Neural-network predictions for known or invented materials (not calculations):

## Cr$_3$Mn$_2$As$_6$ (C222$_1$, #20)
ML-r²SCAN+rVV10 results
theoretical density: 6.30 g/cm3

## YBiO3 (P63cm)
ML-r²SCAN+rVV10 results
theoretical density: 7.32 g/cm3

## AlTi$_2$Hf$_3$ (Cmmm, #65)
ML-DFT (r2SCAN) results
theoretical density: 9.4 g/cm3

## Nb$_2$SiO$_4$ (Fd$\bar{3}$m, #227)
ML-r²SCAN+U results
theoretical density: 5.78 g/cm3

## Sr6Ga5 (Immm)
ML-DFT (r2SCAN) results
theoretical density: 4.11 g/cm3

## Bi$_{12}$AgCo$_3$Zn$_3$ (Amm2, #38)
ML-r²SCAN+rVV10 results
theoretical density: 10.6 g/cm3

## Pd$_3$IrLa$_2$Ge$_4$ (P$\bar{4}$m2, #115)
ML-DFT (r2SCAN) results
theoretical density: 9.3 g/cm3

## MoWO6 (P6322)
ML-DFT (r2SCAN) results
theoretical density: 5.77 g/cm3

## GaCu$_8$ (I4/mmm, #139)
ML-DFT (r2SCAN) results
theoretical density: 9.03 g/cm3

## Al$_4$Ga$_3$CuSr$_2$ (P$\bar{4}$m2, #115)
ML-DFT (r2SCAN) results
theoretical density: 4.49 g/cm3

## LiSeO$_2$ (P2/c, #13)
ML-DFT (r2SCAN) results
theoretical density: 3.72 g/cm3

## Ga$_4$HgP$_4$S (R3m, #160)
ML-r²SCAN+rVV10 results
theoretical density: 5.02 g/cm3

## AlIn$_3$La$_2$O$_9$ (Cmcm, #63)
ML-r²SCAN+U results
theoretical density: 6.48 g/cm3

## Au$_6$HfY (Pmm2, #25)
ML-DFT (r2SCAN) results
theoretical density: 16.0 g/cm3

## Al$_2$TmY$_2$Ge$_3$P$_{12}$ (I$\bar{4}$, #82)
ML-DFT (r2SCAN) results
theoretical density: 4.14 g/cm3

## BaIr$_5$ (Cmmm, #65)
ML-DFT (r2SCAN) results
theoretical density: 16.5 g/cm3